Every entry in this file is a machine-learned estimate of what the listed functional would return, not a calculated or measured result. Some random noise has been added.

For interstitial O next to interstitial S in wurtzite GaN (P63mc), the binding energy Eb for neutral pair from neutral constituents (positive if bound) at the estimated HSE06 level of theory is 1.4 eV.
Based on estimated r²SCAN, the dopant segregation energy (best interface site relative to the semiconductor interior, negative if the interface is preferred) for the amorphous Al2Si2O7/Ge(100) heterointerface hosting an interstitial hydrogen atom (remark: an idealized interface; a learned potential made the glass) is estimated at about -2.2 eV.
For the trap binding energy (last interstitial only, all species neutral, positive if trapped) of a cluster of three Si substituted next to a vacancy in α-Ge with sodium at an interstitial site attached, estimated HSE06 yields 1.20 eV.
Entry for interstitial Pt next to interstitial Ta in hexagonal La2O3 (P-3m1): estimated HSE06 binding energy (positive if they attract) (between neutral defects) = 1.8 eV.
